Q: What does an ML model of the study of a defect (r2SCAN, against HSE06's band edges) give for the Pb_Ti defect in Ti3SnO8 (titanium tin oxide) (Immm, orthorhombic) (remark: further charges may be stable)?
A: The defect's formation energy in mid-gap, under the growth that favours it is 1.41 eV.